Neural-network predictions.

compound	functional	remark	result
GaSb/InAs0.75Sb0.25 on GaP0.125Sb0.875(110)	ML-HSE06 with spin–orbit coupling	this method failed a lab check	valence band offset of GaSb with respect to InAs$_{0.75}$Sb$_{0.25}$ 0.30 eV
In0.125Ga0.875As0.875P0.125/In0.5Al0.125Ga0.375P on GaAs(001)	ML-HSE06 with spin–orbit coupling	this method failed a lab check	valence band offset of In$_{0.125}$Ga$_{0.875}$As$_{0.875}$P$_{0.125}$ with respect to In$_{0.5}$Al$_{0.125}$Ga$_{0.375}$P 0.53 eV